## V(110) deposited on Ca-terminated CaTiO₃(010)
ML-r2SCAN+rVV10 with HSE06 band edges results
electron barrier: 0.18 eV

## monoclinic Ga2 Mo1 Ni1 O6 (space group C2/c, #15)
ML-r2SCAN and HSE06 results
static dielectric constant: 11.5

## monoclinic O3 Rb1 Ta1 (space group C2/m, #12), W replacing Ta
ML-hybrid DFT (HSE06) results
remark: further charges may be stable
transition level above valence band (0/-1): 4.83 eV

## monoclinic O6 Sr2 W1 Y1 (space group P2₁/c, #14), neutral W-site vacancy, W-rich chemical potentials
ML-DFT (r2SCAN) results
formation energy: 3.16 eV

## rhombohedral Sc3 Se1 Te2 (space group R3̄m, #166)
ML-r2SCAN+rVV10 results
bulk modulus: 75 GPa

## tuite (Ca₃(PO₄)₂), C replacing O
ML-hybrid DFT (HSE06) results
remark: further charges may be stable
transition level above valence band (+1/0): 3.33 eV

## a-SnCaYOxNy (Sn:Ca:Y = 78:16:6, O:N = 67:33)
ML-DFT (r2SCAN) results
remark: a learned potential made the glass
static dielectric constant: 18.4

## tetragonal Ag1 Br6 Ca1 Tl1 (space group P4₂nm, #102)
ML-DFT (r2SCAN) results
remark: without LO-TO splitting
highest zone-center phonon: 216 cm⁻¹

## orthorhombic Ru1 Te2 (space group Pnnm, #58), Ag in an interstitial position, in the growth environment that most promotes this defect
ML-r2SCAN with HSE06 band edges results
remark: further charges may be stable
formation energy with Fermi level in mid gap: 2.28 eV

## rhombohedral Br2 Se2 Sr3 (space group R3̄m, #166)
ML-hybrid DFT (HSE06) results
predicted band gap: 3.84 eV

## tetragonal Ba1 Bi3 In28 Zr35 (space group I4/m, #87)
ML-r2SCAN+rVV10 results
plasma frequency: 1.87 eV

## monoclinic C3 Ge2 La8 Si3(312̄) slab (space group C2/m, #12)
ML-DFT (r2SCAN) results
work function: 2.79 eV

## orthorhombic As2 Cu2 O9 Sc2 Sn1 (space group Imm2, #44)
ML-DFT (r2SCAN) results
electron effective mass: 0.95 electron masses

## ML MoTe₂/Al(100) interface
ML-r2SCAN+rVV10 with HSE06 band edges results
remark: this method failed a lab check
electron barrier: 0.63 eV

## orthorhombic Cu4 Fe1 Sr1 (space group Cmmm, #65)
ML-DFT (r2SCAN) results
formation energy: 0.07 eV per atom

## ZrO₂(100) (Pca2₁)/In₄Se₃(100) (Pnnm)
ML-r2SCAN+rVV10 results
remark: this method failed a lab check
work of separation: 0.59 J/m²

## SnO2 (space group P21/c), Al on Sn's site
an ML model of the study of a defect (r2SCAN, against HSE06's band edges) results
remark: further charges may be stable
defect's formation energy in mid-gap, under the growth that favours it: 1.76 eV

## orthorhombic Zr(110) slab (space group Cmcm, #63)
an ML model of the study of adsorption in HSE06+D4 (starting from r2SCAN's structures) results
adsorption energy of F by HSE06+D4: -2.83 eV

## a-Zr₀.₁₇Si₀.₂₉B₀.₁₇C₀.₃₇ (2.023 g/cm3)
ML-r2SCAN+rVV10 results
remark: a learned potential made the glass
Young's modulus: 138 GPa

## monoclinic Ca2 O8 P2 Pd1 (space group C2/m, #12)
ML-DFT (r2SCAN) results
electron effective mass: 2.77 electron masses

## tetragonal Al3 Ta1(105) slab (space group I4/mmm, #139)
an ML model of the study of adsorption in HSE06+D4 (starting from r2SCAN's structures) results
adsorption energy of H by HSE06+D4: -0.80 eV

## MgO(100) (Fm3̄m)/Nd₂O₂Te(103) (I4/mmm), lattice match 4
ML-r2SCAN+rVV10 results
remark: this method failed a lab check
work of separation: 0.77 J/m²

## Ba2AgZn (space group P4/mmm)
ML-DFT (r2SCAN) results
plasma frequency: 4.30 eV

## tetragonal Ge3 Mn2 Pd2 Y4 (space group P4₂/mmc, #131)
ML-DFT (r2SCAN) results
plasma frequency: 1.80 eV

## orthorhombic In5 Ir6 Ti1 (space group Cmmm, #65)
ML-DFT (r2SCAN) results
plasma frequency: 4.30 eV

## Ar(111) (Fm3̄m) deposited on NaLuS₂(101̄4) (R3̄m), lattice match 2
ML-r2SCAN+rVV10 with HSE06 band edges results
valence offset (film less substrate): -5.60 eV

## tetragonal Ga8 Ta5 (space group P4/mmm, #123)
ML-DFT (r2SCAN) results
shear modulus: 66 GPa

## tetragonal Ag1 K1 O1 (space group I4/mmm, #139)
ML-DFT (r2SCAN) results
remark: without LO-TO splitting
highest zone-center phonon: 511 cm⁻¹

## a-Hf₀.₆₃B₀.₂₇Ti₀.₁O₁.₈₆₅
ML-DFT (r2SCAN) results
remark: a learned potential made the glass
static dielectric constant: 15.3

## amorphous Ge43Al57
ML-r2SCAN with HSE06's shift results
remark: a learned potential made the glass; this method failed a lab check
predicted Tauc gap: 1.38 eV

## hexagonal O4 Ti3 (space group P6₃/m, #176)
ML-r2SCAN+rVV10 results
formation energy: -3.11 eV per atom

## orthorhombic Al2 Ca4 Mn2 O11 (space group Fmmm, #69)
ML-r2SCAN+U results
remark: without LO-TO splitting
highest zone-center phonon: 861 cm⁻¹